- cubic thorium lanthanum boride (ThLaB$_{12}$) (Fm$\bar{3}$m, No. 225): ML-DFT-r2SCAN ratio of absorption cross-section to particle volume for a small sphere suspended in water at wavelengths of 400 to 700 nm 12 μm²/μm³
- monoclinic Ba$_{4}$Nb$_{2}$Pt$_{11}$Rh$_{2}$W$_{2}$ (Cm, No. 8): ML-DFT-r2SCAN ratio of absorption cross-section to particle volume for a small sphere suspended in water at wavelengths of 400 to 700 nm 12 μm²/μm³
- NdNi4In intermetallic (F-43m): ML-DFT-r2SCAN ratio of absorption cross-section to particle volume for a small sphere suspended in water at wavelengths of 400 to 700 nm 18 μm²/μm³
- orthorhombic Y-Co-Ru-Ga compound Y$_{2}$CoRuGa (Immm, No. 71): ML-DFT-r2SCAN ratio of absorption cross-section to particle volume for a small sphere suspended in water at wavelengths of 400 to 700 nm 15 μm²/μm³
- NiPdCoGa (F-43m): ML-DFT-r2SCAN ratio of absorption cross-section to particle volume for a small sphere suspended in water at wavelengths of 400 to 700 nm 19 μm²/μm³
- TaMoS (P3m1): ML-DFT-r2SCAN ratio of absorption cross-section to particle volume for a small sphere suspended in water at wavelengths of 400 to 700 nm 11 μm²/μm³
- rhombohedral thallium europium sulfide (TlEuS$_{2}$) (R$\bar{3}$m, No. 166): ML-r2SCAN+rVV10 ratio of absorption cross-section to particle volume for a small sphere suspended in water at wavelengths of 400 to 700 nm 4.2 μm²/μm³
- cubic Ti-Ni-Ir-Pt compound TiNiIrPt (F$\bar{4}$3m, No. 216): ML-DFT-r2SCAN ratio of absorption cross-section to particle volume for a small sphere suspended in water at wavelengths of 400 to 700 nm 7.2 μm²/μm³